Machine-learning estimates, not calculations

Calculations on Ta in place of one B atom beside Ga in place of one B atom in cubic BN with surrogate HSE06 yield a binding energy (attraction positive) for Ga_B(0) + Ta_B(+1) → Ga_B–Ta_B(+1) of 0.23 eV.
With estimated HSE06, we obtain for a single Ti atom replacing Ga immediately neighbouring the In_Ga substitutional defect in zinc-blende GaAs [F-43m] a binding energy (attraction positive) for In_Ga(0) + Ti_Ga(0) → In_Ga–Ti_Ga(0) of 0.02 eV.
With ML-predicted r2SCAN, we obtain for interstitially diffusing Re, q = +1 in SiC [P63mc] (4H) an activation energy for migration of 2.92 eV.
With ML-estimated HSE06, we obtain for strontium hopping via vacancies in Al2O3 [C2/m] (θ-phase, on Al's site, paired with a vacancy of Al, charge -4) an energy barrier for diffusion (excluding formation) of 2.97 eV.
With ML-predicted HSE06, we obtain for Sc at a site normally held by B as a nearest neighbour of the Fe_i defect in cubic BAs [F-43m] a defect-pair binding energy for Sc_B(0) + Fe_i(+2) → Sc_B–Fe_i(+2) of 0.46 eV.
Calculations on Hf on Ga's site next to Hf on Ga's site in wurtzite GaN with ML-estimated HSE06 yield a binding energy of the neutral pair of -0.17 eV.
Calculations on a nearest-neighbor pair of a N interstitial and In on the Zr site in monoclinic ZrO2 [P21/c] with ML-predicted HSE06 (remark: shallow levels aren't counted) yield a E(+2/+1) − E_VBM of 1.33 eV.
With ML-HSE06, we obtain for a nearest-neighbor pair of a missing aluminum atom and carbon at an oxygen site in rhombohedral LaAlO3 [R-3c] a binding energy (positive if they attract) (Fermi level at mid-gap) of 4.06 eV.
With ML-estimated HSE06, we obtain for a complex of aluminum on the hafnium site and beryllium substituting for hafnium in hafnon, HfSiO4 an equilibrium binding energy at mid-gap of -0.46 eV.
With ML-HSE06, we obtain for the Na_Sn-W_Sn complex in tetragonal SnO a binding energy with pair and constituents neutral of 1.02 eV.
With ML-estimated r²SCAN, we obtain for C-vacancy-assisted migration of C-site vanadium in rock-salt titanium monocarbide a migration barrier of 4.5 eV.
Calculations on interstitial vanadium diffusion in ordered zincblende SiGe (+2 charge state) with ML-estimated DFT (r2SCAN) yield a migration barrier of 1.43 eV.
Calculations on Lu on Al's site next to P on Al's site in wurtzite AlN with ML-HSE06 yield an association energy for Lu_Al(0) + P_Al(+2) → Lu_Al–P_Al(+2) of 0.22 eV.
Calculations on one Ti atom in place of a host Zn atom directly beside substitutional As on the Zn site in wurtzite ZnO [P63mc] with ML-estimated HSE06 yield a binding energy for all-neutral constituents of -0.2 eV.
With estimated r2SCAN, we obtain for substitutional Ba on the Rh sublattice diffusing with a Rh vacancy in fcc Rh a migration energy of 2.32 eV.
Calculations on the first-neighbour pair formed by the In vacancy and a single Lu atom replacing Ga in CuAu-I ordered InGaAs2 (an ordered alloy) with ML-HSE06 yield a binding energy for Lu_Ga(0) + v_In(-1) → Lu_Ga–v_In(-1) of 0.38 eV.
With ML-predicted r2SCAN, we obtain for Mo in interstitial configuration [+2] in quartz-type GeO2 a hopping barrier for long-range diffusion of 1.12 eV.
Calculations on one Ni atom in place of a host Ti atom in the first coordination shell of Ga at a site normally held by Ti in rutile TiO2 [P42/mnm] with estimated HSE06 (remark: shallow levels aren't counted) yield a ε(-1/-3) referenced to the valence band edge of 1.06 eV.
Calculations on a complex of Mn replacing a Hf atom and P at an O site in Hf0.5Zr0.5O2 in hafnia's polar orthorhombic form, with Hf and Zr in alternate (001) planes with ML-HSE06 yield a reaction energy gain for Mn_Hf(-1) + P_O(-1) → Mn_Hf–P_O(-2) of 0.8 eV.
With ML-predicted HSE06, we obtain for La at a site normally held by Hf adjacent to the Ba-on-Hf substitution in HfO2 [Pca21] (remark: shallow levels aren't counted) a -1/-3 thermodynamic level (from VBM) of 1.65 eV.
With ML-estimated HSE06, we obtain for Hf on the Si site paired with a Na_Si substitution in α-quartz SiO2 a pair binding energy (Hf_Si(0) + Na_Si(-2) → Hf_Si–Na_Si(-2)) of 0.61 eV.
With ML-predicted HSE06, we obtain for F on O's site next to P on O's site in bixbyite In2O3 a charge-conserving binding energy for F_O(+1) + P_O(+5) → F_O–P_O(+6) of -1.28 eV.
With ML-predicted HSE06, we obtain for the nearest-neighbour configuration of one Cl atom in an interstitial position and the O interstitial in diamond an association energy for Cl_i(-1) + O_i(0) → Cl_i–O_i(-1) of 3.73 eV.
Calculations on substitutional selenium adjacent to a vanadium interstitial defect in Si with estimated HSE06 hybrid DFT yield a binding energy (positive if they attract) (between neutral defects) of 1.23 eV.
Calculations on interstitial Cl atoms carrying total charge -1 in MgO (rock-salt) with surrogate r2SCAN yield an energy barrier for diffusion (excluding formation) of 1.49 eV.
Calculations on the Ga_Si-S_N pair in β-Si3N4 with estimated HSE06 yield a complex binding energy for total charge -2 of -0.11 eV.
With ML-HSE06, we obtain for Sn replacing an Al atom beside O substituting for As in zinc-blende AlAs [F-43m] a binding energy (attraction positive) for O_As(-1) + Sn_Al(+1) → O_As–Sn_Al(0) of 1.33 eV.
Calculations on Ge_Au with a neighbouring V_Au in Au (fcc) with surrogate r2SCAN yield a hopping barrier for long-range diffusion of 0.54 eV.
With surrogate HSE06, we obtain for a single Cl atom replacing O in the first coordination shell of As at a site normally held by Be in wurtzite BeO a complex binding energy for total charge -4 of 1.93 eV.